BaCaAgGaP2H2 (Pmna)
functional: ML-DFT-r2SCAN
shear modulus: 30.6 GPa

Sr₂Er₂NiPt₂Au₂ (P6̄m2, #187)
functional: ML-r2SCAN+rVV10
remark: 4f levels left out
predicted energy band gap: 0.00 eV